orthorhombic NaY(CO3)F2 [Pnma], (010) surface plane, from the bulk band edges by ML-HSE06 → ionization potential 7.79 eV
trigonal BaVTaO6 [P-31c] by ML-r2SCAN → electron band mass 4.9 m_0
monoclinic Ti2Bi2Te2Au3 [Pc] by ML-r²SCAN+rVV10 → E_f -0.35 eV/atom
SiC(110) [F-43m] contacted by ZrC(100) by ML-r²SCAN+rVV10 with HSE06 band edges (remark: this method failed a lab check) → φBn 0.65 eV
Ba2ZnO3(001)/CuGaSe2(110) by ML-r²SCAN+rVV10 (remark: this method failed a lab check) → separation work 1.04 J/m²
BaCaO2 [Cmcm], (010) surface, from the bulk band edges by ML-HSE06 → ionization potential 4.12 eV
amorphous SiO2/HfO2 with an oxide layer of 50% Ac and 50% Pm by ML-r2SCAN (remark: a learned potential made the glass; this method failed a lab check; the HfO2 is largely crystalline) → threshold voltage shift -0.585 V
cubic Li8NiPd3Ga4 [P-43m] by ML-r2SCAN → bulk modulus 72 GPa
triclinic Y6CrGe2S14 [P1], (1-10) surface plane by ML-r²SCAN+rVV10 → surface energy σ 0.81 J/m²
triclinic ordered Ge0.3125Si0.6875 [P1], aluminum-on-germanium substitution, in the growth environment that most promotes this defect by ML-r²SCAN with HSE06 band edges (remark: further charges may be stable) → formation energy (EF = Eg/2) 0.37 eV
orthorhombic AgAu4Al [Cmmm], (111) surface plane by ML-r2SCAN → r²SCAN ΔE_ads(O) 0.15 eV
ZnGeS2 [P3m1] by ML-G0W0 with spin-orbit coupling → estimated Eg 2.14 eV
orthorhombic Sc4NiTe [Pnma], neutral nickel vacancy, Ni-rich growth conditions by ML-r2SCAN → energy of formation 1.74 eV
orthorhombic RaTm2O4 [Pnma], (001) surface plane by ML-r2SCAN (remark: 4f levels left out) → ionization potential 4.58 eV
Zr–Ge–La–O glass (13.3 at.% Zr, 12.2 at.% Ge, 9.4 at.% La and 65.1 at.% O) by ML-r²SCAN+rVV10 (remark: a learned potential made the glass) → energy of formation from the elements -3.04 eV/atom
amorphous Co80Hf20 oxide by ML-r²SCAN+rVV10 (remark: a learned potential made the glass) → energy of formation from the elements -2.16 eV/atom
Pd2Si(0001)/SrMg(111) by ML-r²SCAN+rVV10 (remark: this method failed a lab check) → separation work 2.56 J/m²
Ba2CrS4 [P21/m] by ML-r2SCAN → isotopically pure average lattice thermal conductivity at room temperature (r2SCAN, BTE) 0.92 W/m·K
orthorhombic CuMg14CdO16 [Fmmm] by ML-r²SCAN+U → bulk modulus 165 GPa
Ag(111) on a Sr-terminated cubic perovskite-type SrMoO3(001) substrate by ML-r²SCAN+rVV10 (remark: this method failed a lab check) → ideal work of separation (W_sep) 1.09 J/m²
VIr/AlN(0001) interface by ML-r²SCAN with HSE06 band edges (remark: this method failed a lab check) → φBn 3.17 eV
triclinic SrZn(CN2)2 [P-1] by ML-r²SCANh (remark: without LO-TO splitting) → highest optical phonon frequency at Γ 2189 cm-1
tetragonal Ac4Dy8As6O27 [I41/amd] by ML-r²SCANh (remark: without LO-TO splitting) → highest optical phonon frequency at Γ 796 cm-1
Sr/O-terminated diamond(100) interface by ML-r²SCAN with HSE06 band edges (remark: this method failed a lab check) → φBn 4.10 eV